Machine-learning estimates, not calculations

HfZrO4 (Pc), F on O's site next to interstitial C, an ordered alloy
functional: ML-estimated hybrid DFT (HSE06)
remark: shallow levels aren't counted
charge-state transition level (-/+) referenced to the VBM: 3.44 eV

wurtzite GaN (P63mc), Mg on Ga's site next to interstitial Cu
functional: ML-predicted hybrid DFT (HSE06)
remark: shallow levels aren't counted
charge-state transition level (0/+) referenced to the VBM: 1.2 eV